amorphous Al$_{4}$C (2.268 g/cm3) / ML-r²SCAN+rVV10 (remark: a learned potential made the glass) / Young's modulus of elasticity 124 GPa
amorphous Mg65Si19Al16 / ML-DFT (r2SCAN) (remark: a learned potential made the glass; the modulus is about 15% above a fully relaxed glass's) / Young's modulus of elasticity 56 GPa
amorphous Ge22Sb24Se44Te10 / ML-r²SCAN+rVV10 (remark: a learned potential made the glass) / Young's modulus of elasticity 22.1 GPa
amorphous Si–Al–Sr–O–N (16.7 at.% Si, 14.3 at.% Al, 8.7 at.% Sr, 53.6 at.% O and 6.6 at.% N) / ML-r²SCAN+rVV10 (remark: a learned potential made the glass) / Young's modulus of elasticity 88 GPa
amorphous Ni64Si19Mo17 / ML-DFT (r2SCAN) (remark: a learned potential made the glass; the modulus is about 15% above a fully relaxed glass's) / Young's modulus of elasticity 148 GPa
amorphous Si–Sr–Al–O–N (29.6 at.% Si, 6.3 at.% Sr, 3.6 at.% Al, 40 at.% O and 20.6 at.% N) / ML-r²SCAN+rVV10 (remark: a learned potential made the glass) / Young's modulus of elasticity 108 GPa
amorphous InGeSi (atomic ratio In:Ge:Si = 20:24:56) / ML-r²SCAN+rVV10 (remark: a learned potential made the glass) / Young's modulus of elasticity 83 GPa
amorphous AgSiS (atomic ratio Ag:Si:S = 23:28:49) / ML-r²SCAN+rVV10 (remark: a learned potential made the glass) / Young's modulus of elasticity 38.2 GPa
amorphous Mg$_{21.5}$Zr$_{19}$O$_{59.5}$ / ML-r²SCAN+rVV10 (remark: a learned potential made the glass) / Young's modulus of elasticity 134 GPa
amorphous Mg$_{14.9}$Zn$_{13.6}$Sn$_{9.2}$In$_{6.1}$O$_{56.1}$ / ML-r²SCAN+rVV10 (remark: a learned potential made the glass) / Young's modulus of elasticity 117 GPa
glassy Ta2O5-B2O3-HfO2-SiO2 (molar ratio 36.4:15.2:27.3:21.2) / ML-r²SCAN+rVV10 (remark: a learned potential made the glass) / Young's modulus of elasticity 81 GPa
amorphous Nb95Ta5 oxide / ML-r²SCAN+rVV10 (remark: a learned potential made the glass) / Young's modulus of elasticity 65 GPa
amorphous Zr$_{3}$Ca / ML-DFT (r2SCAN) (remark: a learned potential made the glass; the modulus is about 15% above a fully relaxed glass's) / Young's modulus of elasticity 41.7 GPa
amorphous FeCoB (atomic ratio Fe:Co:B = 42:40:18) / ML-DFT (r2SCAN) (remark: a learned potential made the glass; the modulus is about 15% above a fully relaxed glass's) / Young's modulus of elasticity 174 GPa
amorphous FeMoB (atomic ratio Fe:Mo:B = 67:13:20) / ML-DFT (r2SCAN) (remark: a learned potential made the glass; the modulus is about 15% above a fully relaxed glass's) / Young's modulus of elasticity 176 GPa
amorphous Mg$_{20}$Ti$_{15.9}$La$_{4.9}$O$_{59.2}$ / ML-r²SCAN+rVV10 (remark: a learned potential made the glass) / Young's modulus of elasticity 115 GPa
amorphous Hf$_{19.7}$Si$_{6.5}$Ta$_{6.1}$O$_{67.7}$ / ML-r²SCAN+rVV10 (remark: a learned potential made the glass) / Young's modulus of elasticity 115 GPa
amorphous Si70W21Ga9 oxide / ML-r²SCAN+rVV10 (remark: a learned potential made the glass) / Young's modulus of elasticity 50.5 GPa
amorphous AsSeS (atomic ratio As:Se:S = 10:82:8) / ML-r²SCAN+rVV10 (remark: a learned potential made the glass) / Young's modulus of elasticity 11.8 GPa
amorphous Sn$_{22.7}$Al$_{8.9}$In$_{3.9}$O$_{64.5}$ / ML-r²SCAN+rVV10 (remark: a learned potential made the glass) / Young's modulus of elasticity 137 GPa
amorphous Hf–Al–O–N (29.7 at.% Hf, 8.4 at.% Al, 42.1 at.% O and 19.8 at.% N) / ML-r²SCAN+rVV10 (remark: a learned potential made the glass) / Young's modulus of elasticity 165 GPa
amorphous In50Ga39Zn11 oxide / ML-r²SCAN+rVV10 (remark: a learned potential made the glass) / Young's modulus of elasticity 109 GPa
amorphous Si96Mo4 oxynitride with 30% N / ML-r²SCAN+rVV10 (remark: a learned potential made the glass) / Young's modulus of elasticity 116 GPa
amorphous Ga$_{26.8}$Si$_{7.9}$Zn$_{4.7}$O$_{60.6}$ / ML-r²SCAN+rVV10 (remark: a learned potential made the glass) / Young's modulus of elasticity 96 GPa